Values estimated by a neural network for possibly hypothetical materials (not calculations)

## CdZn3S4 (P-43m), Cl-for-S substitution (ClS)
ML-r2SCAN with HSE06 band edges results
remark: further charges may be stable
transition level above valence band (0/-1): 2.94 eV

## tetragonal V5Si3(110)/rhombohedral NaYS2(10-14) Schottky contact
ML-r2SCAN+rVV10 with HSE06 band edges results
remark: this method failed a lab check
electron barrier: 0.45 eV

## amorphous 58.7Nb2O5·34.9SiO2·6.3TiO2
ML-r2SCAN with HSE06's shift results
remark: a learned potential made the glass; this method failed a lab check
predicted Tauc gap: 4.28 eV

## SnSi4C5 (I-4)
ML-r2SCAN results
electronic permittivity by r2SCAN: 7.21

## Y4Ru3Cu (P4/mmm)
ML-r2SCAN results
energy of formation: -0.30 eV per atom

## Au2Ni4Zn (C2/m)
ML-r2SCAN results
shear modulus: 50 GPa

## Ag4NiGe (Immm), (011) surface
ML-RPBE results
adsorption energy of OH by RPBE: 0.37 eV

## Th5N6F2 (10-14) surface (R-3m)
ML-r2SCAN results
surface energy: 1.00 J/m²

## Fe3CoN (Pm-3m)
ML-r2SCAN results
energy of formation: -0.01 eV per atom

## amorphous Si39Al34Ti27 oxide
ML-r2SCAN+rVV10 results
remark: a learned potential made the glass
density: 2.86 g/cm³

## Na6Sn2N (Fm-3m)
ML-r2SCAN results
plasma frequency: 3.40 eV

## ScInO3 (Cmc21), Fe-for-Sc substitution (FeSc)
ML-HSE06 results
remark: further charges may be stable
transition level above valence band (0/-1): 3.11 eV

## FeBiCl2F2 (P4/nnc)
ML-r2SCAN+D4 results
static permittivity: 23.2

## amorphous Te51Se49
an ML model of a learned potential results
density: 5.14 g/cm³

## AgCrHfS4 (P2)
ML-r2SCAN results
energy of formation: -1.18 eV per atom

## NbB2 on top of Ga2AsSb(001)
ML-r2SCAN with HSE06 band edges results
remark: this method failed a lab check
electron barrier: 0.08 eV